These calculated values have been blurred a little, so none is exact

4H-SiC, arsenic in place of one silicon atom paired with a carbon atom at an interstitial site by approximate HSE06 → binding energy (positive if they attract) (As_Si(+1) + C_i(+2) → As_Si–C_i(+3)) -1.3 eV
Si-I, vacancy of Si next to a vacancy of Si by approximate HSE06 → binding energy at E_F = mid-gap 2.03 eV
monoclinic ZrO2, Al on Zr's site next to a vacancy of O by approximate HSE06 → pair binding energy (Al_Zr(0) + v_O(+2) → Al_Zr–v_O(+2)) 1.32 eV
wurtzite GaN (P63mc), S atom occupying a N site beside P at a N site by approximate HSE06 → binding energy with the Fermi level at mid-gap 0.42 eV
zinc-blende InP, C on P's site next to Si on In's site by approximate HSE06 → binding energy for E_F pinned at mid-gap 0.74 eV
quartz (SiO2) (P3221), substitutional C on the Si sublattice paired with Sn replacing a Si atom by approximate HSE06 (remark: the host may rearrange around C_Si–Sn_Si(-2)) → charge-conserving binding energy for C_Si(0) + Sn_Si(-1) + e⁻ → C_Si–Sn_Si(-2) 2.79 eV
alpha-Al2O3, extra H atom between lattice sites in the first coordination shell of the O vacancy by approximate HSE06 → neutral-state association energy 2.62 eV
monoclinic HfO2, Al on the Hf site paired with a F_i interstitial by approximate HSE06 (remark: Al_Hf–F_i(0) can rearrange into a lower defect; Al_Hf–F_i can rearrange into a lower defect; the host may rearrange around F_i(0); F_i can rearrange into a lower defect) → neutral-state association energy 1.77 eV
c-In2O3, Si-on-In substitution with one Ge atom in place of a host In atom as its nearest neighbour by approximate HSE06 → binding energy (positive if they attract) (Ge_In(+1) + Si_In(+1) → Ge_In–Si_In(+2)) 0.09 eV
InGaZnO4 (P2/m), nearest-neighbour pair of the Zn-on-Ga substitution and the N-on-O substitution, an ordered alloy by approximate HSE06 → binding energy (positive if they attract) (N_O(-1) + Zn_Ga(-1) → N_O–Zn_Ga(-2)) -0.75 eV
h-BN (P63/mmc), complex of substitutional O on the N site and B occupying one N site at nearest-neighbour separation by approximate HSE06 → binding energy evaluated at mid-gap 0.77 eV
wurtzite BeO, F_O substitutional defect in the first coordination shell of a single Be vacancy by approximate HSE06 → binding energy for F_O(-1) + v_Be(-2) → F_O–v_Be(-3) -0.16 eV
HfZrO4 (Pc), Sc-on-Hf substitution paired with Sc substituting for Hf at nearest-neighbour distance, an ordered alloy by approximate HSE06 → binding energy associated with Sc_Hf(-1) + Sc_Hf(-1) → Sc_Hf–Sc_Hf(-2) -0.23 eV
β-Si3N4 (P63/m), C-on-Si substitution as a nearest neighbour of interstitial H by approximate HSE06 → Fermi-level-dependent binding energy at the valence band's top 0.53 eV
beta-Ga2O3, Fe substituting for Ga next to one C atom in place of a host O atom by approximate HSE06 → binding energy of the pair in charge state +1 0.6 eV
germanium, As on Ge's site next to Bi on Ge's site by approximate HSE06 → binding energy (positive if they attract) (between neutral defects) 0.53 eV